1. (015) orthorhombic FeRh₂Al₈ surface [Immm]: ML-r2SCAN surface energy γ 1.62 J m⁻²